PbSnW2O8 (P21) by ML-HSE06 → estimated band gap 3.31 eV
Ce2(CO2)3 (R-3) by ML-HSE06 → estimated band gap 3.72 eV
NdYBr3 (C2/m) by ML-HSE06 (remark: 4f levels left out) → estimated band gap 1.00 eV
Na3Sb3PaS8 (R-3m) by ML-HSE06 → estimated band gap 1.04 eV
C18H28CoN14O2S2 (P-1, no. 2) by ML-HSE06 → estimated band gap 3.84 eV
iridium sesquioxide (Ir2O3) (R-3, no. 148) by ML-HSE06 → estimated band gap 2.29 eV
V15GeP64 (C2, no. 5) by ML-HSE06 → estimated band gap 0.46 eV
Na2CdO2 (sodium cadmium oxide) (P-3m1, no. 164) by ML-HSE06 → estimated band gap 2.54 eV
RbGaSe2 (C2/c) by ML-HSE06 → estimated band gap 3.15 eV
InTlAs2Se7 (C2/m, no. 12) by ML-HSE06 → estimated band gap 1.64 eV
Li2Ba2SbAs (P-6m2) by ML-HSE06 → estimated band gap 1.28 eV
Rb2NiO2 (rubidium nickel oxide) (I4/mmm, no. 139) by ML-HSE06 → estimated band gap 4.10 eV
In2BiO3F3 (P6_3mc, no. 186) by ML-G0W0 with spin-orbit coupling → estimated band gap 3.92 eV
Ra2ZnNpO6 (radium zinc neptunium oxide) (P1, no. 1) by ML-HSE06 → estimated band gap 3.70 eV
Tl2MoO6 (thallium molybdenum oxide) (C2/c, no. 15) by ML-HSE06 → estimated band gap 2.00 eV
Ba2VBO4 (I-42m, no. 121) by ML-HSE06 → estimated band gap 0.83 eV
Cs3Rb2CeBr6 (cesium rubidium cerium bromide) (C2/m, no. 12) by ML-HSE06 → estimated band gap 3.34 eV
FeSc2Se4 (C2/m) by ML-HSE06 → estimated band gap 1.56 eV
Ba6C3Sb (R-3m, no. 166) by ML-HSE06 → estimated band gap 0.00 eV
HgZn15Sb8Te16 (R-3m, no. 166) by ML-HSE06 → estimated band gap 0.78 eV
K3InPo3 (P1) by ML-DD-r²SCANH with spin-orbit coupling → estimated band gap 2.08 eV
C11H21N2O5P (P2_1, no. 4) by ML-HSE06 → estimated band gap 5.98 eV
HgGa2Tl2Mg3S8 (P-1, no. 2) by ML-DD-r²SCANH with spin-orbit coupling → estimated band gap 3.29 eV
Sn3GaZnKAs2S (P3m1, no. 156) by ML-HSE06 → estimated band gap 0.40 eV
titanium(IV) nitride (Ti3N4) (I-43d, no. 220) by ML-HSE06 → estimated band gap 0.97 eV
Zr2CN (C2/c) by ML-HSE06 → estimated band gap 0.00 eV
Ta2NbCo3Si3 (tantalum niobium cobalt silicide) (Imm2, no. 44) by ML-HSE06 → estimated band gap 1.41 eV
Sr3Co2O6 (C2) by ML-HSE06 → estimated band gap 2.47 eV
Lu6Si2Ge4O21 (C2) by ML-HSE06 → estimated band gap 5.70 eV
Sr4CaAl2Ge2WN10 (Pmmn, no. 59) by ML-HSE06 → estimated band gap 2.84 eV
Ba2TaYS6 (barium tantalum yttrium sulfide) (C2/m, no. 12) by ML-HSE06 → estimated band gap 1.63 eV
CdBaSbCl (R-3m, no. 166) by ML-HSE06 → estimated band gap 0.91 eV